Machine-learning estimates, not calculations

{"compound": "Immm RbO(001) on I-4 ZnGa2Te4(100)", "method": "ML-estimated r²SCAN+rVV10", "work of separation [J/m²]": 0.3}
{"compound": "Mo (110) in contact with CaTiO3 (001) (orthorhombic perovskite type)", "method": "ML-estimated r²SCAN+rVV10", "remark": "this method failed a lab check: a work of adhesion's change between two substrates", "work of separation [J/m²]": 1.96}
{"compound": "cubic HfB12 (110)/L12 ThRh3 (110)", "method": "ML-estimated r²SCAN+rVV10", "work of separation [J/m²]": 5.72}
{"compound": "tetragonal MnF2 (100)/orthorhombic BiNbO4 (010)", "method": "ML-estimated r²SCAN+rVV10", "work of separation [J/m²]": 0.3}
{"compound": "face-centered cubic Al (110)/MgCu2-type ZrW2 (111)", "method": "ML-estimated r²SCAN+rVV10", "work of separation [J/m²]": 4.65}
{"compound": "monoclinic PbTi3O7 (001)/tetragonal Dy2O2Te (101)", "method": "ML-estimated r²SCAN+rVV10", "work of separation [J/m²]": 1.84}
{"compound": "body-centered cubic Na (111)/cubic HfO2 (111)", "method": "ML-estimated r²SCAN+rVV10", "remark": "this method failed a lab check: work of separation", "work of separation [J/m²]": 0.62}
{"compound": "P4/mmm SrNb4O6(001) on P42/mnm TaO2(110)", "method": "ML-estimated r²SCAN+rVV10", "work of separation [J/m²]": 1.49}